Predictions of a model fitted to DFT for real and hypothetical materials

Task: estimate the ML-DFT (r2SCAN) result for the (100) surface plane of Sc-In-Cu-Pd compound Sc$_8$InCu$_3$Pd$_5$ (I4/mmm).
Answer: E$_{surf}$ 1.41 J m-2

Q: What does ML-DFT (r2SCAN) give for KSr$_2$Ta$_3$O$_{10}$ (potassium strontium tantalum oxide) (P-1)?
A: The hole effective mass is 4.1 m_0.

Task: estimate the ML-r2SCAN+rVV10 result for a-Hf-C-H (34 at.% C and 13 at.% H, balance Hf, 1.983 g/cc) (remark: a learned potential made the glass).
Answer: formation energy per atom -0.59 eV per atom

Task: estimate the ML-r2SCAN with HSE06 band edges result for ScGe on an AlGaAs$_2$(110) substrate (remark: this method failed a lab check).
Answer: barrier height Φ$_{Bn}$ 0.72 eV

Q: What does ML-RPBE give for the (311) surface of Ni2InO4 (Fd-3m)?
A: The hydrogen adsorption energy calculated with the RPBE functional is -1.35 eV.

Task: estimate the ML-RPBE result for the (001) surface plane of Zr$_{12}$Al$_3$Sb (zirconium aluminum antimonide) (Pmmm).
Answer: hydrogen adsorption energy calculated with the RPBE functional -0.95 eV

Task: estimate the ML-r2SCAN+rVV10 result for Sn2HgSrTeSe3 (Cm) (remark: without LO-TO splitting).
Answer: maximum zone-center phonon frequency (no LO-TO splitting) 178 1/cm

Q: What does ML-r2SCAN with HSE06's shift give for a-AlKON (34.2 at.% Al, 17.6 at.% K, 24.1 at.% O and 24.1 at.% N) (remark: a learned potential made the glass; this method failed a lab check)?
A: The estimated optical band gap (Tauc) is 3.42 eV.